Rough figures, taken from calculations and perturbed at random

[approximate HSE06 hybrid DFT] α-quartz GeO2, H–H defect pair (H_i–H_i) (remark: the host may rearrange around H_i(-1)): pairing energy for H_i′ + H_i^{•} → (H_i-H_i)^{×} (isolated defects minus complex) = 1.65 eV
[approximate HSE06 hybrid DFT] monoclinic ZrO2 (space group P21/c), Hf on Zr's site next to Y on Zr's site: pairing energy for Hf_Zr^{×} + Y_Zr^{×} → (Hf_Zr-Y_Zr)^{×} (isolated defects minus complex) = -0.47 eV
[approximate HSE06 hybrid DFT] HfZrO4 (space group #7), Ti–N defect pair (Ti_Hf–N_O), an ordered alloy: pairing energy for N_O^{•} + Ti_Hf^{×} → (N_O-Ti_Hf)^{•} (isolated defects minus complex) = 0.2 eV
[approximate HSE06 hybrid DFT] monoclinic Ga2O3, Sn–Cl defect pair (Sn_Ga–Cl_O): pairing energy for neutral pair from neutral constituents (isolated defects minus complex) = -1.02 eV
[approximate HSE06 hybrid DFT] wurtzite ZnO, vacancy–S defect pair (v_Zn–S_O) (remark: S_O–v_Zn(+4) can rearrange into a lower defect; S_O–v_Zn(+4) may not be converged; S_O–v_Zn can rearrange into a lower defect; the host may rearrange around S_O(+2)): pairing energy for Fermi level at the valence band maximum (isolated defects minus complex) = 5.68 eV
[approximate HSE06 hybrid DFT] α-Al2O3, N–Ga defect pair (N_O–Ga_Al): pairing energy for Ga_Al^{×} + N_O^{•} → (Ga_Al-N_O)^{•} (isolated defects minus complex) = 0.23 eV
[approximate HSE06 hybrid DFT] cubic BN, C–C defect pair (C_N–C_N): pairing energy for C_N′ + C_N^{×} → (C_N-C_N)′ (isolated defects minus complex) = 0.22 eV
[approximate HSE06 hybrid DFT] 4H-SiC, complex formed by a vanadium-on-Si substitution and an As-on-Si substitution: pairing energy for Fermi level in the middle of the gap (isolated defects minus complex) = 0.02 eV